Output of a DFT surrogate for real and hypothetical materials (not first-principles results):

With ML-HSE06, we obtain for MoTa₂Ba₄O₁₂ in R3m an estimated smallest direct band-gap energy Eg,dir of 3.85 eV.
Calculations on amorphous SiB₁.₄C₁₇.₆ (3.424 g/cm3) with ML-r²SCAN+rVV10 (remark: a learned potential made the glass) yield an average nearest-neighbor bond length of 1.578 Å.
With ML-r²SCAN, we obtain for Ag₂Ni₂Ca₇ in Imm2 an intensity reflection coefficient at 633 nm of 65.6 %.
Calculations on Ca₄BaSe₅ in C2/m with ML-r²SCAN+rVV10 and r²SCAN yield a highest infrared-active longitudinal optical mode frequency of 256 1/cm.